Estimates, from a fitted model

For each compound: ML-estimated band gap energy [eV]; ML-estimated optical dielectric constant; ML-estimated melting temperature [kelvins]; ML-estimated formation energy [eV per atom]
NaH3(SeS3)2: 2.59 4.7 380 -0.20
RbPrTe$_2$: 2.23 6.0 1511 -1.61
KLa$_3$GeSO$_{10}$: 5.38 3.3 1735 -2.94
DySiAgO$_4$: 3.90 3.5 1546 -2.82
cubic Hg$_3$S$_{1.44}$O$_{0.56}$Cl$_2$ (I2$_1$3, #199): 2.49 4.7 723 -0.59
TiFe1.84Cr0.16Si: 0.24 24 1868 -0.55
CaDy$_2$Te$_4$: 1.42 7.9 1692 -1.65
Tl$_{0.6}$K$_{0.4}$AsSe$_2$: 1.62 8 668 -0.40
Li2ZrMoO6: 3.21 4.7 1494 -2.67
K$_2$Hg(SnSe$_3$)$_2$: 1.88 5.9 847 -0.71
Ba0.92Na0.08Ga2SiS6 (P1): 3.74 5.1 1322 -1.28
Te$_{0.98}$Se$_{0.02}$I: 1.11 12 529 -0.09
orthorhombic RbKSe$_{0.05}$Te$_{0.95}$ (Pnma, #62): 2.69 3.5 1007 -1.22
RbBiTe$_2$: 0.58 12 1025 -0.61
In1.98Zn0.02O3: 3.41 4.0 2067 -1.91
Sm$_{0.98}$Sb$_{0.02}$HBr: 1.09 5.6 1274 -1.51